Mn2Co is associated with an ML-estimated formation enthalpy of -0.17 eV/atom.